{"formula": "Ta2Ti4O13", "sg": "P2221, #17", "xc": "ML-hybrid DFT (HSE06)", "electronic contribution to the dielectric constant": 5.1}
{"formula": "AgRb5P6O18", "sg": "P1, #1", "xc": "ML-DFT (r2SCAN)", "ε_elec from r2SCAN": 2.3}
{"formula": "Ca7SiN6", "sg": "P42/nnm, #134", "xc": "ML-DFT (r2SCAN)", "ε_elec from r2SCAN": 5.3}
{"formula": "Sc2Si2O7 (scandium pyrosilicate)", "sg": "Fd-3m, #227", "xc": "ML-DFT (r2SCAN)", "electronic contribution to the dielectric constant": 4.1}
{"formula": "Sn2Sr2SeS5", "sg": "R-3m, #166", "xc": "ML-DFT (r2SCAN)", "ε_elec from r2SCAN": 6.4}
{"formula": "schoenite (K2Mg(SO4)2·6H2O)", "xc": "ML-hybrid DFT (HSE06)", "electronic contribution to the dielectric constant": 2.2}
{"formula": "Tm2LaKTe2S3", "sg": "C2/c, #15", "xc": "ML-DFT (r2SCAN)", "ε_elec from r2SCAN": 5.6}
{"formula": "Co4Y2Zn6O15", "sg": "P2/c, #13", "xc": "ML-r2SCAN+U and PBEsol+U", "electronic contribution to the dielectric constant": 6.3}
{"formula": "Bi2Br4O13", "sg": "P212121", "xc": "ML-DFT (r2SCAN)", "ε_elec from r2SCAN": 3.8}
{"formula": "Ag4Al3TaSb2Se2S4", "sg": "C2/m, #12", "xc": "ML-hybrid DFT (HSE06)", "electronic contribution to the dielectric constant": 7.9}
{"formula": "Mo4MnZnO8", "sg": "F-43m, #216", "xc": "ML-hybrid DFT (HSE06)", "electronic contribution to the dielectric constant": 5.4}
{"formula": "K3Ta3O12B2", "sg": "P-62m, #189", "xc": "ML-DFT (r2SCAN)", "ε_elec from r2SCAN": 3.9}
{"formula": "Sr2C4O4N4", "sg": "P-1, #2", "xc": "ML-hybrid DFT (HSE06)", "electronic contribution to the dielectric constant": 2.9}
{"formula": "V2CuSiPdO10", "sg": "P-1, #2", "xc": "ML-DFT (r2SCAN)", "electronic contribution to the dielectric constant": 5.4}
{"formula": "Ga4Cr4S3O9", "sg": "P63/mmc, #194", "xc": "ML-r2SCAN+rVV10 and HSE06", "electronic contribution to the dielectric constant": 4.9}
{"formula": "CeP2O6F2", "sg": "P-3m1, #164", "xc": "ML-hybrid DFT (HSE06)", "electronic contribution to the dielectric constant": 3.0}